Output of a DFT surrogate for possibly hypothetical materials (not first-principles results)

At the ML-r2SCAN level, Al2O3 with a Ru3Pt metal gate, with 7 O/nm² at the interface (remark: a learned potential made the glass) shows a work per unit area to separate the interface without relaxation of 1.52 J/m².
At the ML-r2SCAN with HSE06 band edges level, a nitrogen substitutional on oxygen in ZnBa2O2Cl2 in Cmce, no. 64 (in the growth that favours it most) (remark: further charges may be stable) shows a formation energy for E_F in the middle of the band gap of 2.61 eV.
At the ML-r2SCAN+rVV10 level, C24H23BrO3 in P1, no. 1 shows an effective mass of electrons of 9.3 m_0.
At the ML-r2SCAN level, the GaCuRuSc (100) surface in F-43m, no. 216 shows a surface energy σ of 1.72 J/m².
At the ML-r2SCAN+rVV10 level, Sr5NaGeSe5 in Cm, no. 8 shows a formation energy per atom of -1.96 eV/atom.
At the ML-r2SCAN level, Pd2EuGe in Pnma, no. 62 shows a bare plasma frequency ω_pl of 2.16 eV.
At the ML-HSE06 level, Zn2GeS4 in I-42m, no. 121 shows an ion-clamped dielectric constant of 5.13.
At the ML-r2SCAN level, ScHf2Cu5 in I4/mmm shows a bare plasma frequency ω_pl of 3.39 eV.